At the ML-r2SCAN+rVV10 level, a-As9Co16Ga29Sb46 (remark: a learned potential made the glass) shows an E_form of 0.04 eV atom⁻¹.
At the ML model of the study of adsorption in HSE06 (starting from r2SCAN's structures) level, the (10-12) surface of BNi3Ga2 in P-3m1 shows a ΔE_O* (HSE06) of -0.44 eV.
According to ML-r2SCAN, V6CaAs4 in No. 187 has an elastic shear modulus of 69 GPa.
At the ML-r2SCAN level, RhCr2Al3O12 in No. 12 shows an elastic shear modulus of 106 GPa.
According to ML-r2SCAN+rVV10 with HSE06 band edges, monolayer PtS2 on Nb2NS2 (remark: this method failed a lab check) has an n-type Schottky barrier of 1.45 eV.
According to ML-r2SCAN+rVV10 with HSE06 band edges, tetragonal AgGaSe2(101) covered by tetragonal ZrGeO4(001) has a hole barrier from ZrGeO4 into AgGaSe2 of -3.25 eV.
At the ML-r2SCAN level, Co4Ge3Se5 in No. 29 shows a K0 of 116 GPa.
According to an ML model of the study of adsorption in HSE06+D4 (starting from r2SCAN's structures), a (001)-oriented surface of AlZn3Y4 in No. 25 has a H* adsorption energy ΔE_ads (hybrid DFT, HSE06+D4) of -0.76 eV.